Formula & Functional & Remark & Result \\
\hline
GaSb/Cd$_{0.4375}$Mg$_{0.5625}$Se$_{0.75}$Te$_{0.25}$ interface grown on In$_{0.875}$Al$_{0.125}$As(001) & ML-HSE06+SOC & this method failed a lab check & valence-band offset (GaSb minus Cd$_{0.4375}$Mg$_{0.5625}$Se$_{0.75}$Te$_{0.25}$) 1.59 eV \\
MgSe0.0625Te0.9375/CdS0.0625Se0.9375 on ZnTe(001) & ML-HSE06+SOC & this method failed a lab check & valence-band offset (MgSe$_{0.0625}$Te$_{0.9375}$ minus CdS$_{0.0625}$Se$_{0.9375}$) 0.30 eV \\
Si$_{0.03125}$Ge$_{0.875}$Sn$_{0.09375}$/In$_{x}$Ga$_{1-x}$P (x = 0.75) interface grown on InP(001) & ML-HSE06+SOC & this method failed a lab check & valence-band offset (Si$_{0.03125}$Ge$_{0.875}$Sn$_{0.09375}$ minus In$_{0.75}$Ga$_{0.25}$P) 0.97 eV \\
In$_{x}$Ga$_{1-x}$P (x = 0.9375)/Al$_{0.8125}$Ga$_{0.1875}$As$_{0.125}$P$_{0.875}$ interface grown on AlAs$_{0.4375}$P$_{0.5625}$(001) & ML-HSE06+SOC & this method failed a lab check & valence-band offset (In$_{0.9375}$Ga$_{0.0625}$P minus Al$_{0.8125}$Ga$_{0.1875}$As$_{0.125}$P$_{0.875}$) 0.58 eV \\
Al$_{0.8125}$Ga$_{0.1875}$As$_{0.625}$Sb$_{0.375}$/In$_{0.1875}$Al$_{0.75}$Ga$_{0.0625}$As$_{0.6875}$Sb$_{0.3125}$ interface grown on ZnSe(001) & ML-HSE06+SOC & this method failed a lab check & valence-band offset (Al$_{0.8125}$Ga$_{0.1875}$As$_{0.625}$Sb$_{0.375}$ minus In$_{0.1875}$Al$_{0.75}$Ga$_{0.0625}$As$_{0.6875}$Sb$_{0.3125}$) -0.02 eV \\
In$_{x}$Ga$_{1-x}$Sb (x = 0.9375)/InAs$_{1-x}$Sb$_{x}$ (x = 0.5) interface grown on In$_{0.75}$Ga$_{0.25}$Sb(001) & ML-HSE06+SOC & this method failed a lab check & valence-band offset (In$_{0.9375}$Ga$_{0.0625}$Sb minus InAs$_{0.5}$Sb$_{0.5}$) 0.21 eV \\
Zn$_{x}$Mg$_{1-x}$Te (x = 0.1875)/CdTe interface grown on Zn$_{0.1875}$Mg$_{0.8125}$Se$_{0.25}$Te$_{0.75}$(001) & ML-HSE06+SOC & this method failed a lab check & valence-band offset (Zn$_{0.1875}$Mg$_{0.8125}$Te minus CdTe) -0.67 eV \\
GaAs$_{1-x}$Sb$_{x}$ (x = 0.5)/GaAs$_{1-x}$Sb$_{x}$ (x = 0.25) interface grown on InP(001) & ML-HSE06+SOC & this method failed a lab check & valence-band offset (GaAs$_{0.5}$Sb$_{0.5}$ minus GaAs$_{0.75}$Sb$_{0.25}$) 0.06 eV \\
GaAs$_{1-x}$Sb$_{x}$ (x = 0.375)/In$_{0.8125}$Ga$_{0.1875}$As$_{0.625}$Sb$_{0.375}$ interface grown on GaSb(001) & ML-HSE06+SOC & this method failed a lab check & valence-band offset (GaAs$_{0.625}$Sb$_{0.375}$ minus In$_{0.8125}$Ga$_{0.1875}$As$_{0.625}$Sb$_{0.375}$) 0.12 eV \\
InP/AlSb on GaSb(110) & ML-HSE06+SOC & this method failed a lab check & valence-band offset (InP minus AlSb) -0.52 eV \\
InAs0.9375Sb0.0625/In0.1875Al0.8125As on InAs(001) & ML-HSE06+SOC & this method failed a lab check & valence-band offset (InAs$_{0.9375}$Sb$_{0.0625}$ minus In$_{0.1875}$Al$_{0.8125}$As) 0.23 eV \\
Al0.875Ga0.125Sb/In0.9375Ga0.0625As0.9375Sb0.0625 on AlSb(001) & ML-HSE06+SOC & this method failed a lab check & valence-band offset (Al$_{0.875}$Ga$_{0.125}$Sb minus In$_{0.9375}$Ga$_{0.0625}$As$_{0.9375}$Sb$_{0.0625}$) 0.09 eV \\
CdSe$_{1-x}$Te$_{x}$ (x = 0.9375)/CdTe interface grown on In$_{0.75}$Al$_{0.25}$Sb(001) & ML-HSE06+SOC & this method failed a lab check & valence-band offset (CdSe$_{0.0625}$Te$_{0.9375}$ minus CdTe) -0.03 eV \\
In$_{0.5625}$Al$_{0.3125}$Ga$_{0.125}$As/In$_{x}$Ga$_{1-x}$P (x = 0.6875) interface grown on GaSb(110) & ML-HSE06+SOC & this method failed a lab check & valence-band offset (In$_{0.5625}$Al$_{0.3125}$Ga$_{0.125}$As minus In$_{0.6875}$Ga$_{0.3125}$P) 0.10 eV \\
In0.5Al0.5As0.375P0.625/Al0.25Ga0.75As0.375P0.625 on GaAs0.8125Sb0.1875(001) & ML-HSE06+SOC & this method failed a lab check & valence-band offset (In$_{0.5}$Al$_{0.5}$As$_{0.375}$P$_{0.625}$ minus Al$_{0.25}$Ga$_{0.75}$As$_{0.375}$P$_{0.625}$) -0.31 eV \\
AlSb/InP$_{1-x}$Sb$_{x}$ (x = 0.1875) interface grown on GaSb(001) & ML-HSE06+SOC & this method failed a lab check & valence-band offset (AlSb minus InP$_{0.8125}$Sb$_{0.1875}$) 0.20 eV \\
In$_{0.9375}$Al$_{0.0625}$As$_{0.9375}$Sb$_{0.0625}$/In$_{0.25}$Al$_{0.1875}$Ga$_{0.5625}$As$_{0.25}$Sb$_{0.75}$ interface grown on GaSb(001) & ML-HSE06+SOC & this method failed a lab check & valence-band offset (In$_{0.9375}$Al$_{0.0625}$As$_{0.9375}$Sb$_{0.0625}$ minus In$_{0.25}$Al$_{0.1875}$Ga$_{0.5625}$As$_{0.25}$Sb$_{0.75}$) -0.38 eV \\
In$_{x}$Ga$_{1-x}$Sb (x = 0.5625)/In$_{x}$Al$_{1-x}$Sb (x = 0.1875) interface grown on In$_{0.8125}$Al$_{0.1875}$Sb(001) & ML-HSE06+SOC & this method failed a lab check & valence-band offset (In$_{0.5625}$Ga$_{0.4375}$Sb minus In$_{0.1875}$Al$_{0.8125}$Sb) 0.28 eV \\
Zn$_{x}$Mg$_{1-x}$Se (x = 0.1875)/Hg$_{x}$Zn$_{1-x}$Se (x = 0.0625) interface grown on Hg$_{0.125}$Mg$_{0.875}$S(001) & ML-HSE06+SOC & this method failed a lab check & valence-band offset (Zn$_{0.1875}$Mg$_{0.8125}$Se minus Hg$_{0.0625}$Zn$_{0.9375}$Se) -0.73 eV \\
Si$_{1-x}$Ge$_{x}$ (x = 0.78125)/Si$_{1-x}$Ge$_{x}$ (x = 0.6875) interface grown on Ge(001) & ML-HSE06+SOC & this method failed a lab check & valence-band offset (Si$_{0.21875}$Ge$_{0.78125}$ minus Si$_{0.3125}$Ge$_{0.6875}$) 0.05 eV \\
In0.8125Al0.1875As0.625P0.375/GaAs0.4375Sb0.5625 on AlP0.1875Sb0.8125(001) & ML-HSE06+SOC & this method failed a lab check & valence-band offset (In$_{0.8125}$Al$_{0.1875}$As$_{0.625}$P$_{0.375}$ minus GaAs$_{0.4375}$Sb$_{0.5625}$) -0.62 eV \\
In$_{x}$Al$_{1-x}$As (x = 0.0625)/In$_{0.4375}$Al$_{0.4375}$Ga$_{0.125}$As$_{0.0625}$P$_{0.9375}$ interface grown on InP(001) & ML-HSE06+SOC & this method failed a lab check & valence-band offset (In$_{0.0625}$Al$_{0.9375}$As minus In$_{0.4375}$Al$_{0.4375}$Ga$_{0.125}$As$_{0.0625}$P$_{0.9375}$) 0.10 eV \\
In$_{x}$Ga$_{1-x}$As (x = 0.6875)/Zn$_{0.0625}$Cd$_{0.3125}$Mg$_{0.625}$Se interface grown on GaAs(001) & ML-HSE06+SOC & this method failed a lab check & valence-band offset (In$_{0.6875}$Ga$_{0.3125}$As minus Zn$_{0.0625}$Cd$_{0.3125}$Mg$_{0.625}$Se) 1.46 eV \\
AlAs/Al0.3125Ga0.6875As0.9375Sb0.0625 on GaSb(001) & ML-HSE06+SOC & this method failed a lab check & valence-band offset (AlAs minus Al$_{0.3125}$Ga$_{0.6875}$As$_{0.9375}$Sb$_{0.0625}$) -0.42 eV \\
In$_{0.1875}$Al$_{0.625}$Ga$_{0.1875}$N/Al$_{x}$Ga$_{1-x}$N (x = 0.75) interface grown on In$_{0.1875}$Ga$_{0.8125}$N(0001) & ML-HSE06+SOC & this method failed a lab check & valence-band offset (In$_{0.1875}$Al$_{0.625}$Ga$_{0.1875}$N minus Al$_{0.75}$Ga$_{0.25}$N) 0.06 eV \\
Al0.5Ga0.5N/In0.1875Al0.5Ga0.3125N on AlN(10−10) & ML-HSE06+SOC & this method failed a lab check & valence-band offset (Al$_{0.5}$Ga$_{0.5}$N minus In$_{0.1875}$Al$_{0.5}$Ga$_{0.3125}$N) -0.35 eV \\
AlAs$_{1-x}$Sb$_{x}$ (x = 0.5)/In$_{0.625}$Ga$_{0.375}$As$_{0.1875}$P$_{0.8125}$ interface grown on InP(110) & ML-HSE06+SOC & this method failed a lab check & valence-band offset (AlAs$_{0.5}$Sb$_{0.5}$ minus In$_{0.625}$Ga$_{0.375}$As$_{0.1875}$P$_{0.8125}$) 0.25 eV \\
In0.1875Al0.5Ga0.3125N/In0.1875Al0.375Ga0.4375N on AlN(0001) & ML-HSE06+SOC & this method failed a lab check & valence-band offset (In$_{0.1875}$Al$_{0.5}$Ga$_{0.3125}$N minus In$_{0.1875}$Al$_{0.375}$Ga$_{0.4375}$N) -0.09 eV \\
In$_{x}$Ga$_{1-x}$As (x = 0.625)/InAs$_{1-x}$P$_{x}$ (x = 0.625) interface grown on InP$_{0.3125}$Sb$_{0.6875}$(001) & ML-HSE06+SOC & this method failed a lab check & valence-band offset (In$_{0.625}$Ga$_{0.375}$As minus InAs$_{0.375}$P$_{0.625}$) 0.24 eV \\
In$_{x}$Ga$_{1-x}$As (x = 0.625)/In$_{0.4375}$Al$_{0.125}$Ga$_{0.4375}$As interface grown on GaSb(001) & ML-HSE06+SOC & this method failed a lab check & valence-band offset (In$_{0.625}$Ga$_{0.375}$As minus In$_{0.4375}$Al$_{0.125}$Ga$_{0.4375}$As) 0.00 eV \\
In0.375Al0.5Ga0.125N/GaN on GaN(0001) & ML-HSE06+SOC & this method failed a lab check & valence-band offset (In$_{0.375}$Al$_{0.5}$Ga$_{0.125}$N minus GaN) 0.18 eV \\
Al$_{0.0625}$Ga$_{0.9375}$As$_{0.0625}$Sb$_{0.9375}$/Al$_{x}$Ga$_{1-x}$Sb (x = 0.875) interface grown on AlP$_{0.6875}$Sb$_{0.3125}$(001) & ML-HSE06+SOC & this method failed a lab check & valence-band offset (Al$_{0.0625}$Ga$_{0.9375}$As$_{0.0625}$Sb$_{0.9375}$ minus Al$_{0.875}$Ga$_{0.125}$Sb) 0.34 eV \\